Output of a DFT surrogate for possibly hypothetical materials (not first-principles results):

Crystal & Space group & System & Theory & Antisite pair formation energy (nearby sites) [eV] \\
\hline
In$_{2}$SbP & P$\bar{4}$m2 & one phosphorus and one antimony atom with their lattice sites swapped, charge: 0 & ML-r²SCAN+rVV10 & -0.18 \\
Ti$_{2}$GeSi & Amm2 & one germanium and one silicon atom with their lattice sites swapped, charge: 0 & ML-r²SCAN & -0.04 \\